These calculated values have been blurred a little, so none is exact

| crystal | symmetry | system | functional | remark | result |
|---|---|---|---|---|---|
| HfO2 | Pca21 | Sc_Hf–Sr_Hf | approximate HSE06 hybrid DFT | the host may rearrange around Sc_Hf–Sr_Hf(+1) | (+/0) charge transition level below the CBM 5.54 eV |
| rhombohedral perovskite AlLaO3 | - | Hf_Al–Sr_La | approximate HSE06 hybrid DFT | - | (+/0) charge transition level below the CBM 5.26 eV |
| sapphire (Al2O3) | - | point defect Ti_Al | approximate HSE06 hybrid DFT | - | (+/0) charge transition level below the CBM 4.1 eV |
| GaN | - | Sc_Ga–Be_i | approximate HSE06 hybrid DFT | at or just beyond a band edge in HSE06 | (2+/+) charge transition level below the CBM -0.02 eV |